Machine-learning estimates, not calculations

Q: What does surrogate r2SCAN+rVV10 give for Pnma HfSi(001) on P-1 Bi4O7(010) (remark: this method failed a lab check: work of separation)?
A: The work of separation per unit area is 3.52 J/m2.

Task: estimate the surrogate r2SCAN+rVV10 result for P6/mmm YGa2(10-11) on Pm-3m RuAl(110).
Answer: work of separation per unit area 3.1 J/m2